Learned estimates of DFT results for possibly hypothetical materials.

bilayer CdSeO3(H2O) by ML-r²SCAN+rVV10 (remark: this method failed a lab check) => work of adhesion 0.256 J/m²
bilayer LaSe$_3$ by ML-r²SCAN+rVV10 (remark: this method failed a lab check) => work of adhesion 0.343 J/m²
bilayer Nb$_2$PtS$_6$ by ML-r²SCAN+rVV10 (remark: this method failed a lab check) => work of adhesion 0.352 J/m²
bilayer Pd3Te4Cl by ML-r²SCAN+rVV10 (remark: this method failed a lab check) => work of adhesion 0.559 J/m²
bilayer TlSe2Br by ML-r²SCAN+rVV10 (remark: this method failed a lab check) => work of adhesion 0.296 J/m²
bilayer LuOBr by ML-r²SCAN+rVV10 (remark: this method failed a lab check) => work of adhesion 0.272 J/m²
bilayer RbNbCl$_6$ by ML-r²SCAN+rVV10 (remark: this method failed a lab check) => work of adhesion 0.227 J/m²
bilayer VSe$_2$Br$_2$ by ML-r²SCAN+rVV10 (remark: this method failed a lab check) => work of adhesion 0.229 J/m²
bilayer AlIS by ML-r²SCAN+rVV10 (remark: this method failed a lab check) => work of adhesion 0.184 J/m²
bilayer CdTeSe$_3$ by ML-r²SCAN+rVV10 (remark: this method failed a lab check) => work of adhesion 0.341 J/m²
bilayer BaCl$_2$O$_4$ by ML-r²SCAN+rVV10 (remark: this method failed a lab check) => work of adhesion 0.316 J/m²
bilayer MnCl$_2$ by ML-r²SCAN+rVV10 (remark: this method failed a lab check) => work of adhesion 0.188 J/m²
bilayer HfNCl by ML-r²SCAN+rVV10 (remark: this method failed a lab check) => work of adhesion 0.251 J/m²
bilayer GeS by ML-r²SCAN+rVV10 (remark: this method failed a lab check) => work of adhesion 0.461 J/m²
bilayer Ta3Cl8 by ML-r²SCAN+rVV10 (remark: this method failed a lab check) => work of adhesion 0.234 J/m²
bilayer TaMnTe3 by ML-r²SCAN+rVV10 (remark: this method failed a lab check) => work of adhesion 0.327 J/m²
bilayer NbCrSe5 by ML-r²SCAN+rVV10 (remark: this method failed a lab check) => work of adhesion 0.411 J/m²
bilayer Ag$_2$BrF(H$_2$O) by ML-r²SCAN+rVV10 (remark: this method failed a lab check) => work of adhesion 0.571 J/m²
bilayer VOF$_3$ by ML-r²SCAN+rVV10 (remark: this method failed a lab check) => work of adhesion 0.230 J/m²
bilayer MnSb$_2$Se$_4$ by ML-r²SCAN+rVV10 (remark: this method failed a lab check) => work of adhesion 0.307 J/m²
bilayer Ag$_3$Se$_2$O$_6$Cl$_2$ by ML-r²SCAN+rVV10 (remark: this method failed a lab check) => work of adhesion 0.287 J/m²
bilayer HfZrS4 by ML-r²SCAN+rVV10 (remark: this method failed a lab check) => work of adhesion 0.274 J/m²
bilayer AgSe by ML-r²SCAN+rVV10 (remark: this method failed a lab check) => work of adhesion 0.383 J/m²
bilayer TaIrTe$_4$ by ML-r²SCAN+rVV10 (remark: this method failed a lab check) => work of adhesion 0.353 J/m²
bilayer LiTa2S4 by ML-r²SCAN+rVV10 (remark: this method failed a lab check) => work of adhesion 0.395 J/m²
bilayer AuTiSe4 by ML-r²SCAN+rVV10 (remark: this method failed a lab check) => work of adhesion 0.365 J/m²
bilayer CuAlP$_2$Se$_6$ by ML-r²SCAN+rVV10 (remark: this method failed a lab check) => work of adhesion 0.270 J/m²
bilayer V2I3Te5 by ML-r²SCAN+rVV10 (remark: this method failed a lab check) => work of adhesion 0.268 J/m²
bilayer VS by ML-r²SCAN+rVV10 (remark: this method failed a lab check) => work of adhesion 0.403 J/m²
bilayer CoPtTe$_4$ by ML-r²SCAN+rVV10 (remark: this method failed a lab check) => work of adhesion 0.720 J/m²
bilayer NbMnCl$_4$ by ML-r²SCAN+rVV10 (remark: this method failed a lab check) => work of adhesion 0.210 J/m²
bilayer TaPt$_2$Te$_2$ by ML-r²SCAN+rVV10 (remark: this method failed a lab check) => work of adhesion 0.386 J/m²